Rough figures, taken from calculations and perturbed at random

crystal, symmetry, case, theory, remark, result
wurtzite GaN, P63mc, Be on Ga's site next to Be on Ga's site, approximate HSE, -, binding energy of the complex for Be_Ga⁻¹ + Be_Ga⁻¹ -> (Be_Ga–Be_Ga)⁻² (energy cost of separating the pair) -0.76 eV
4H-SiC, P63mc, scandium–boron complex (ScSi–BC), approximate HSE, B_C–Sc_Si can rearrange into a lower defect, binding energy of the complex for Fermi energy at mid-gap (energy cost of separating the pair) -0.13 eV
InP, -, vacancy–nitrogen complex (VP–NP), approximate HSE, -, binding energy of the complex for Fermi energy at mid-gap (energy cost of separating the pair) 0.23 eV
GaAs, -, oxygen–oxygen complex (OAs–OAs), approximate HSE, the host may rearrange around O_As–O_As(0), binding energy of the complex for neutral pair from neutral constituents (energy cost of separating the pair) 1.47 eV